Properties predicted by machine learning:

BaP2Zn2 (space group I-4m2) was studied in ML-r2SCAN meta-GGA, where its conduction-band effective mass equals 0.3 m_e. Within ML-r²SCAN+U+rVV10, CoF6MgV (space group Cmcm) is found to have a conduction-band effective mass of 24 m_e. Within ML-HSE06 with spin-orbit coupling where it matters, over all directions, In2Pt2O7 (space group Fd-3m) is found to have a conduction-band effective mass of 0.7 m_e. Cl14K2Mg3Rb2Ti (space group Cm) was studied in ML-r²SCAN+rVV10, where its conduction-band effective mass equals 11 m_e. Within ML-r²SCAN+U, BaF5La (space group P6_3/mmc) is found to have a conduction-band effective mass of 35 m_e. Within ML-r2SCAN meta-GGA, CdCsF4K (space group P1) is found to have a conduction-band effective mass of 0.6 m_e. Within ML-r²SCAN+rVV10, CuIn2KS4 (space group R3m) is found to have a conduction-band effective mass of 0.3 m_e. FeGe16Si6O44(PO4) (space group P1) was studied in ML-r2SCAN meta-GGA, where its conduction-band effective mass equals 17 m_e. H5N2NaNi6O6 (space group C2) was studied in ML-r²SCAN+rVV10, where its conduction-band effective mass equals 2.6 m_e. BaCdCu2O10Y4 (space group Pmc2_1) was studied in ML-r2SCAN meta-GGA, where its conduction-band effective mass equals 15 m_e. Within ML-r²SCAN+rVV10, S6Si2Zr (space group P-31m) is found to have a conduction-band effective mass of 0.7 m_e. Within ML-r²SCAN+U, F4MnV (space group P2/m) is found to have a conduction-band effective mass of 0.6 m_e. Within ML-r2SCAN meta-GGA, Ag3Hg3I15Li3Tm (space group P2_1/c) is found to have a conduction-band effective mass of 0.5 m_e. Na2O2Zn (space group P312) was studied in ML-HSE06 with spin-orbit coupling where it matters, over all directions, where its conduction-band effective mass equals 0.4 m_e. Within ML-r²SCAN+rVV10, C8H8N2OY (space group P-1) is found to have a conduction-band effective mass of 5 m_e. Within ML-r²SCAN+rVV10, AsBO4Se2Si (space group P2_12_12_1) is found to have a conduction-band effective mass of 1.7 m_e.